# Learned estimates of DFT results for known or invented materials (not calculations)

According to ML-PBE0, WLu3O8 [No. 119] has an estimated band gap of 2.47 eV.
At the ML-DFT (r2SCAN) level, Hf3GeC2 [No. 194] shows a direction-averaged coefficient of linear thermal expansion (CLTE) at 300 K of 6.8 ×10⁻⁶ K⁻¹.